Estimates for ideal, clean interfaces

R-3m NaInSe2(10-14) on I4/mmm Sr3Ti2O7(001)
functional: ML-r2SCAN+rVV10
work per unit area to separate the interface into two free surfaces: 0.45 J/m^2

Fm-3m Ag(100) on Fm-3m Ir(110)
functional: ML-r2SCAN+rVV10
work per unit area to separate the interface into two free surfaces: 3.22 J/m^2

P63/mmc Al5C3N(0001) on R-3m RbPrSe2(0001)
functional: ML-r2SCAN+rVV10
work per unit area to separate the interface into two free surfaces: 0.28 J/m^2

Fm-3m Al(110) on Fd-3m ZrW2(100)
functional: ML-r2SCAN+rVV10
work per unit area to separate the interface into two free surfaces: 4.53 J/m^2

Be(0001) coating on Na₂O(111) (antifluorite structure)
functional: ML-r2SCAN+rVV10
remark: this method failed a lab check: a work of adhesion's change between two substrates
reversible work per unit area to separate the interface into two free surfaces: 0.6 J/m^2

ZnSnAs₂(110)/LaLuO₃(001) stack
functional: ML-r2SCAN+rVV10
work per unit area to separate the interface into two free surfaces: 1.3 J/m^2

RbHoSe₂(10-11)/MgSiN₂(100) stack
functional: ML-r2SCAN+rVV10
work per unit area to separate the interface into two free surfaces: 0.68 J/m^2

LaCd(100)/Ti₅Se₄(100) stack
functional: ML-r2SCAN+rVV10
work per unit area to separate the interface into two free surfaces: 1.33 J/m^2

Pm-3m TmMg(100) on F-43m HoNiSb(110)
functional: ML-r2SCAN+rVV10
remark: this method failed a lab check: work of separation
work per unit area to separate the interface into two free surfaces: 2.38 J/m^2

Ta₃B₂(110)/TaRu(110) stack
functional: ML-r2SCAN+rVV10
work per unit area to separate the interface into two free surfaces: 6.54 J/m^2

La₂O₂Te(103)/CsAu(110) stack
functional: ML-r2SCAN+rVV10
work per unit area to separate the interface into two free surfaces: 0.56 J/m^2

Fm-3m ErSb(100) on Pnma TiB(101)
functional: ML-r2SCAN+rVV10
work per unit area to separate the interface into two free surfaces: 2.38 J/m^2

Fe₄N(110)/Sr(0001) stack
functional: ML-r2SCAN+rVV10
work per unit area to separate the interface into two free surfaces: 1.78 J/m^2

Fd-3m TiW(100) [bcc (100)] on I4/mcm V5Si3(110)
functional: ML-r2SCAN+rVV10
work per unit area to separate the interface into two free surfaces: 5.22 J/m^2

Cu(001) coating on Pd-ended PdCoO₂(0001) (delafossite structure)
functional: ML-r2SCAN+rVV10
remark: this method has passed no lab check, and failed one on pairs that react
reversible work per unit area to separate the interface into two free surfaces: 4.42 J/m^2

F-43m CdTe(110) on P42/mnm MnF2(110)
functional: ML-r2SCAN+rVV10
work per unit area to separate the interface into two free surfaces: 0.38 J/m^2

Rh₂P(110)/HgCdTe₂(112) [zincblende (110)] stack
functional: ML-r2SCAN+rVV10
remark: this method failed a lab check: work of separation
work per unit area to separate the interface into two free surfaces: 1.47 J/m^2

Pm-3m SrHg(111) on Pm-3n V3Ge(100)
functional: ML-r2SCAN+rVV10
work per unit area to separate the interface into two free surfaces: 2.04 J/m^2

PdCoO₂(01-12)/In₄Se₃(010) stack
functional: ML-r2SCAN+rVV10
remark: this method failed a lab check: work of separation
work per unit area to separate the interface into two free surfaces: 0.66 J/m^2

CuZn(110) coating on N-ended Ta₂N(11−21) (ε-Fe2N structure)
functional: ML-r2SCAN+rVV10
remark: this method has passed no lab check, and failed one on pairs that react
reversible work per unit area to separate the interface into two free surfaces: 2.02 J/m^2

MoO₃(100)/Li₂AgSb(110) stack
functional: ML-r2SCAN+rVV10
work per unit area to separate the interface into two free surfaces: 1.19 J/m^2

ZrW₂(110)/hexagonal GaN(11-20) stack
functional: ML-r2SCAN+rVV10
remark: this method failed a lab check: work of separation
work per unit area to separate the interface into two free surfaces: 3.29 J/m^2

Al₃Sc(111) coating on TaN-ended TaN(11−21) (ε-TaN structure)
functional: ML-r2SCAN+rVV10
remark: this method has passed no lab check, and failed one on pairs that react
reversible work per unit area to separate the interface into two free surfaces: 2.4 J/m^2

NiMnSb(110)/CsBr(110) stack
functional: ML-r2SCAN+rVV10
remark: this method failed a lab check: work of separation
work per unit area to separate the interface into two free surfaces: 0.64 J/m^2